Estimated by a model fitted to DFT

- film of Ni5Ge3(110) [C2] on BP(111)B [F-43m]: ML-estimated r²SCAN+rVV10 (remark: this method failed a lab check: work of separation) work of separation W_sep 3.07 J/m²
- Fd-3m Si(111) on C2/c ZrMo2O8(20-1): ML-estimated r²SCAN+rVV10 work of separation W_sep 1.94 J/m²
- Pm-3n Mo3Si(111) on Fm-3m HfO2(111): ML-estimated r²SCAN+rVV10 (remark: this method failed a lab check: work of separation) work of separation W_sep 1.87 J/m²
- Im-3m V(110) on P63/mmc Tl(0001): ML-estimated r²SCAN+rVV10 work of separation W_sep 2.14 J/m²
- Fd-3m ZrW2(110) on Ia-3 Y2O3(110): ML-estimated r²SCAN+rVV10 (remark: this method failed a lab check: work of separation) work of separation W_sep 2.46 J/m²
- film of Ni3B(010) [Pnma] on TiAl(101) [P4/mmm]: ML-estimated r²SCAN+rVV10 work of separation W_sep 5.14 J/m²
- Cd(0001) on Y2Si2O7(111): ML-estimated r²SCAN+rVV10 (remark: this method failed a lab check: a work of adhesion's change between two substrates) work of separation W_sep 0.55 J/m²
- film of PtCoO2(0001) [R-3m] on SrS(100) [Fm-3m]: ML-estimated r²SCAN+rVV10 (remark: this method failed a lab check: work of separation) work of separation W_sep 2.22 J/m²
- film of BaHfN2(001) [P4/nmm] on GaSb(100) [F-43m]: ML-estimated r²SCAN+rVV10 work of separation W_sep 1.35 J/m²
- film of Co2FeAl(111) [Fm-3m] on TaS2(0001) [P6_3/mmc]: ML-estimated r²SCAN+rVV10 work of separation W_sep 1.91 J/m²
- film of VRh3(110) [Pm-3m] on InTaO4(010) [P2/c]: ML-estimated r²SCAN+rVV10 (remark: this method failed a lab check: work of separation) work of separation W_sep 2.55 J/m²
- film of CoPt(101) [P4/mmm] on SrV2O6(100) [Pnma]: ML-estimated r²SCAN+rVV10 (remark: this method failed a lab check: work of separation) work of separation W_sep 0.54 J/m²
- film of Co2FeAl(111) [Fm-3m] on La2O2S(0001) [P-3m1]: ML-estimated r²SCAN+rVV10 (remark: this method failed a lab check: work of separation) work of separation W_sep 2.33 J/m²
- film of V3Si(111) [Pm-3n] on Li(110) [Im-3m]: ML-estimated r²SCAN+rVV10 work of separation W_sep 2.01 J/m²
- film of Ti(10-11) [P6_3/mmc] on Pd3Sn(110) [Pm-3m]: ML-estimated r²SCAN+rVV10 work of separation W_sep 4.53 J/m²
- Ir(001) on SrMoO4(112): ML-estimated r²SCAN+rVV10 (remark: this method failed a lab check: a work of adhesion's change between two substrates) work of separation W_sep 0.97 J/m²
- film of Li(110) [Im-3m] on Co(0001) [P6_3/mmc]: ML-estimated r²SCAN+rVV10 work of separation W_sep 2.15 J/m²
- film of Zr5Si3(0001) [P6_3/mcm] on Nb2GaC(0001) [P6_3/mmc]: ML-estimated r²SCAN+rVV10 work of separation W_sep 4.4 J/m²
- Pm-3m HfIr3(111) on P-3m1 MgO2H2(0001): ML-estimated r²SCAN+rVV10 (remark: this method failed a lab check: work of separation) work of separation W_sep 0.86 J/m²
- film of Ni3Si(110) [Pm-3m] on MoTe2(001) [P2_1/m]: ML-estimated r²SCAN+rVV10 work of separation W_sep 1.84 J/m²
- film of HoRh(111) [Pm-3m] on RuAl(110) [Pm-3m]: ML-estimated r²SCAN+rVV10 work of separation W_sep 3.52 J/m²
- film of NiAl(110) [Pm-3m] on Pd3Sn(111) [Pm-3m]: ML-estimated r²SCAN+rVV10 work of separation W_sep 2.9 J/m²
- film of SrZrO3(110) [Pm-3m] on FeSe2(101) [Pnnm]: ML-estimated r²SCAN+rVV10 work of separation W_sep 0.72 J/m²
- film of TaIr3(100) [Pm-3m] on LaZn5(0001) [P6/mmm]: ML-estimated r²SCAN+rVV10 work of separation W_sep 4.63 J/m²